1. orthorhombic AuRb2H3 [Cmc21, orthorhombic], T/K = 300: ML-r²SCAN tunnelling percent of conductivity 15